Estimates, from a fitted model

The ML-estimated index of refraction of SiS1.4Se0.6 takes the value 2.09. CaMg(SiS3)2 displays an ML-estimated refractive index of 2.09. OK so K2CuBr4(H2O)2 has an ML-estimated refractive index of 1.7. Caption: K2.97Rb0.03GeF6 unit cell. ML-estimated refractive index: 1.4.